CaSi2Se5 (space group Cmce); ML-DFT (r2SCAN); elastic constant (C11): 64 GPa
Co6OF11 (space group Amm2); ML-r²SCAN+U; elastic constant (C11): 199 GPa
Ti20Cu3Rh9 (space group C2/m); ML-DFT (r2SCAN); elastic constant (C11): 260 GPa
TmPt2Si2 (space group I4/mmm); ML-DFT (r2SCAN); elastic constant (C11): 218 GPa
CsGaUO2(PO4)2 (space group P-1); ML-DFT (r2SCAN); elastic constant (C11): 54 GPa
S2VBi (space group P4/mmm); ML-DFT (r2SCAN); elastic constant (C11): 145 GPa
RhPdGe (space group Pnma); ML-DFT (r2SCAN); elastic constant (C11): 243 GPa
Na2H2P2O6·6H2O (space group C2/c); ML-r²SCAN+rVV10; elastic constant (C11): 49 GPa